formula & space group & functional & result \\
\hline
Cr16Ca7SrAs16 & I-42m & ML-r2SCAN meta-GGA & mean linear CTE at 300 K 14.3 ×10⁻⁶ K⁻¹ \\
Hf2GeP3 & P-4m2 & ML-r2SCAN, quasi-harmonic to first order & direction-averaged linear expansion coefficient α_L(300 K) computed with the r2SCAN functional 9.7 ×10⁻⁶ K⁻¹ \\
Ni13HfBaB7 & Imma & ML-r2SCAN, quasi-harmonic to first order & direction-averaged linear expansion coefficient α_L(300 K) computed with the r2SCAN functional 9.4 ×10⁻⁶ K⁻¹ \\
FeCs4O4 & I4/m & ML-r2SCAN+U & mean linear CTE at 300 K 24.9 ×10⁻⁶ K⁻¹ \\